Machine-learning estimates, not calculations

rock-salt HoS(100)/NaTl-type LiGa(100) junction; ML-r2SCAN+rVV10; work of separation (WoS): 1.12 J m-2
hexagonal MoSe₂(0001)/orthorhombic CaZrO₃(010) junction; ML-r2SCAN+rVV10; work of separation (WoS): 0.53 J m-2
bcc W(110)/cubic GaSb(100) junction; ML-r2SCAN+rVV10 (remark: this method failed a lab check: work of separation); work of separation (WoS): 2.73 J m-2
orthorhombic CaAg(111)/tetragonal CuBSe₂(110) junction; ML-r2SCAN+rVV10 (remark: this method failed a lab check: work of separation); work of separation (WoS): 1.09 J m-2